Neural-network predictions for materials that may not exist (not simulated directly):

[ML-r²SCAN + SOC] Y(SH)O (Cm): spin-orbit-induced spin splitting in the conduction band = 0 meV
[ML-r²SCAN + SOC] Cu2SiHfS4 (I-42m, No. 121): spin-orbit-induced spin splitting in the conduction band = 10 meV
[ML-r²SCAN + SOC] NaLa(SO3)2 (R-3, No. 148): spin-orbit-induced spin splitting in the conduction band = 0 meV
[ML-r²SCAN + SOC] Cs2LiTlCl6 (Fm-3m, No. 225): spin-orbit-induced spin splitting in the conduction band = 0 meV
[ML-r²SCAN + SOC] RbAg2RhF6 (P4/m, No. 83): spin-orbit-induced spin splitting in the conduction band = 0 meV
[ML-r²SCAN + SOC] Ag3(AsF6)F2 (C222, No. 21): spin-orbit-induced spin splitting in the conduction band = 0 meV
[ML-r²SCAN + SOC] Zn3(RhSe3)(PSe4) (Cm, No. 8): spin-orbit-induced spin splitting in the conduction band = 1 meV
[ML-r²SCAN + SOC] PbBi2Se5 (P1, No. 1): spin-orbit-induced spin splitting in the conduction band = 142 meV
[ML-r²SCAN + SOC] Sr2UWO8 (Cmc21, No. 36): spin-orbit-induced spin splitting in the conduction band = 19 meV
[ML-r²SCAN + SOC] Al2SiO5 (Cmcm, No. 63): spin-orbit-induced spin splitting in the conduction band = 0 meV
[ML-r²SCAN + SOC] Mg(BF4)2 (C2/c, No. 15): spin-orbit-induced spin splitting in the conduction band = 0 meV
[ML-r²SCAN + SOC] C8H11N5O3 (P-1, No. 2): spin-orbit-induced spin splitting in the conduction band = 0 meV
[ML-r²SCAN + SOC] Sr3GeIBr (Ccce, No. 68): spin-orbit-induced spin splitting in the conduction band = 0 meV
[ML-r²SCAN + SOC] Na2BiTa5O15 (P4/mbm, No. 127): spin-orbit-induced spin splitting in the conduction band = 0 meV
[ML-r²SCAN + SOC] Rb2NaAgF10 (R3): spin-orbit-induced spin splitting in the conduction band = 0 meV
[ML-r²SCAN + SOC] BeCdSe2 (P-4m2, No. 115): spin-orbit-induced spin splitting in the conduction band = 0 meV
[ML-r²SCAN + SOC] Ra2SiO4 (P21/m, No. 11): spin-orbit-induced spin splitting in the conduction band = 0 meV
[ML-r²SCAN + SOC] Sr3CaBi2O9 (I-4m2): spin-orbit-induced spin splitting in the conduction band = 0 meV
[ML-r²SCAN + SOC] Cs3(CH3)4F3 (I-43d, No. 220): spin-orbit-induced spin splitting in the conduction band = 0 meV
[ML-r²SCAN + SOC] AgCuIn2S4 (P21, No. 4): spin-orbit-induced spin splitting in the conduction band = 0 meV
[ML-r²SCAN + SOC] Na2TaPO2F8 (C2/c, No. 15): spin-orbit-induced spin splitting in the conduction band = 0 meV
[ML-r²SCAN + SOC] C10S8Br2CdI2N2 (P21/c, No. 14): spin-orbit-induced spin splitting in the conduction band = 0 meV
[ML-r²SCAN + SOC] La8Th6HgO25 (P-1, No. 2): spin-orbit-induced spin splitting in the conduction band = 0 meV
[ML-r²SCAN + SOC] Ra3In2O5I2 (I4/mmm): spin-orbit-induced spin splitting in the conduction band = 0 meV
[ML-r²SCAN + SOC] β-HfNI: spin-orbit-induced spin splitting in the conduction band = 0 meV
[ML-r²SCAN + SOC] Ho3TaO7 (C2221): spin-orbit-induced spin splitting in the conduction band = 12 meV
[ML-r²SCAN + SOC] Rb3InP2 (P-1): spin-orbit-induced spin splitting in the conduction band = 0 meV
[ML-r²SCAN + SOC] HgCdSe2 (I-42d): spin-orbit-induced spin splitting in the conduction band = 0 meV
[ML-r²SCAN + SOC] Y2Mg5C4I4O24 (R3m, No. 160): spin-orbit-induced spin splitting in the conduction band = 1 meV
[ML-r²SCAN + SOC] Rb10Nd2P2SeS4 (Imm2, No. 44): spin-orbit-induced spin splitting in the conduction band = 0 meV
[ML-r²SCAN + SOC] BaSr2Ti3O9 (P-1, No. 2): spin-orbit-induced spin splitting in the conduction band = 0 meV
[ML-r²SCAN + SOC] NaMgCl3 (R3, No. 146): spin-orbit-induced spin splitting in the conduction band = 0 meV